Surrogate-model predictions

## CuAu(101) [P4/mmm]/Mg2PN3(100) [Cmc21] junction
ML-predicted r2SCAN+rVV10 results
remark: this method failed a lab check: work of separation
W_sep: 1.22 J/m^2

## Cmcm NiB(010) on Cmcm TaB(010)
ML-predicted r2SCAN+rVV10 results
W_sep: 4.74 J/m^2

## Cmcm TaB(010) on P4/mmm TaRu(110)
ML-predicted r2SCAN+rVV10 results
W_sep: 5.75 J/m^2

## Zr5Te4(110) [I4/m]/V2MoO8(010) [Cmm2] junction
ML-predicted r2SCAN+rVV10 results
remark: this method failed a lab check: work of separation
W_sep: 2.97 J/m^2